B₃AsO₆ (No. 5) was studied in ML-r²SCAN (remark: without LO-TO splitting), where its top optical phonon equals 1509 cm-1.
Within ML-r²SCAN, Na₈CdCoH₁₃ (No. 60) (remark: without LO-TO splitting) is found to have a top optical phonon of 1725 cm-1.
Mo₃Ru₈S₁₉ (No. 31) was studied in ML-r2SCAN+rVV10 (remark: without LO-TO splitting), where its top optical phonon equals 470 cm-1.
BaCaGaIrO6 (C2/c) was studied in ML-r²SCAN (remark: without LO-TO splitting), where its top optical phonon equals 770 cm-1.
Sr₆Be₃SiAs₆P (No. 132) was studied in ML-r2SCAN+rVV10 (remark: without LO-TO splitting), where its top optical phonon equals 576 cm-1.
Ga₈Ge₈AsP₇O₄₀ (No. 5) was studied in ML-r2SCAN+U (remark: without LO-TO splitting), where its top optical phonon equals 1141 cm-1.
BaCaYInTe₄ (No. 10) was studied in ML-r2SCAN+U (remark: without LO-TO splitting), where its top optical phonon equals 182 cm-1.
Ti3Ga4Cu6O16 (P21/m) was studied in ML-r2SCAN+U (remark: without LO-TO splitting), where its top optical phonon equals 785 cm-1.
lanthanum disulfide (No. 12) was studied in ML-r2SCAN+rVV10 (remark: without LO-TO splitting), where its top optical phonon equals 482 cm-1.
Within ML-r2SCAN+rVV10, RbGd₂AuSe₄ (No. 63) (remark: without LO-TO splitting) is found to have a top optical phonon of 196 cm-1.
Within ML-r²SCAN, Hf₂Cr₃Co (No. 12) (remark: without LO-TO splitting) is found to have a top optical phonon of 322 cm-1.
Within ML-r2SCAN+rVV10, K4HgF6 (P4/mnc) (remark: without LO-TO splitting) is found to have a top optical phonon of 389 cm-1.
MgRu₂O₅ (No. 60) was studied in ML-r²SCAN (remark: without LO-TO splitting), where its top optical phonon equals 720 cm-1.
Within ML-r²SCAN, W₃B₂ (No. 127) (remark: without LO-TO splitting) is found to have a top optical phonon of 671 cm-1.
Hf₂ZrNi₄Sb₄ (No. 121) was studied in ML-r²SCAN (remark: without LO-TO splitting), where its top optical phonon equals 245 cm-1.
Within ML-r2SCAN+U, RbPb2Co2F11 (Imm2) (remark: without LO-TO splitting) is found to have a top optical phonon of 565 cm-1.
Bi₂GeO₅ (No. 15) was studied in ML-r²SCAN (remark: without LO-TO splitting), where its top optical phonon equals 806 cm-1.
Within ML-r²SCAN, NbSn₂Bi₂O₅F₃ (No. 11) (remark: without LO-TO splitting) is found to have a top optical phonon of 751 cm-1.
CdGeSbP (No. 9) was studied in ML-r²SCAN (remark: without LO-TO splitting), where its top optical phonon equals 356 cm-1.
BeCuO₂ (No. 123) was studied in ML-PBEsol+U (remark: without LO-TO splitting), where its top optical phonon equals 784 cm-1.
CsLaS₂ (No. 156) was studied in ML-r²SCAN (remark: without LO-TO splitting), where its top optical phonon equals 258 cm-1.
Within ML-r²SCAN, Na₂PbHgF₈ (No. 10) (remark: without LO-TO splitting) is found to have a top optical phonon of 502 cm-1.
Within ML-r²SCAN, GdReMoO7 (Fmm2) (remark: without LO-TO splitting) is found to have a top optical phonon of 929 cm-1.
Within ML-r²SCAN, MnZrO₃ (No. 161) (remark: without LO-TO splitting) is found to have a top optical phonon of 717 cm-1.
Fr₃ReO₅ (No. 4) was studied in ML-r2SCAN0 (remark: without LO-TO splitting), where its top optical phonon equals 926 cm-1.
Within ML-r²SCAN, MgPt(BO₃)₂ (No. 148) (remark: without LO-TO splitting) is found to have a top optical phonon of 1297 cm-1.
Within ML-r²SCAN, Fe₂Co₈Pd₂₇Pt₄Au₃ (No. 59) (remark: without LO-TO splitting) is found to have a top optical phonon of 248 cm-1.
Ba₂BeTeO₆ (No. 139) was studied in ML-r2SCAN+U (remark: without LO-TO splitting), where its top optical phonon equals 802 cm-1.
Within ML-r2SCAN+rVV10, HgCd3O4 (Pmn21) (remark: without LO-TO splitting) is found to have a top optical phonon of 489 cm-1.
Within ML-r²SCAN, Li3AlO6 (P23) (remark: without LO-TO splitting) is found to have a top optical phonon of 970 cm-1.
Within ML-r2SCAN+rVV10, Pb(OH)2·H2O (Pmc21) (remark: without LO-TO splitting) is found to have a top optical phonon of 3775 cm-1.
HfAl₂Ga₆Ni₃ (No. 187) was studied in ML-r²SCAN (remark: without LO-TO splitting), where its top optical phonon equals 324 cm-1.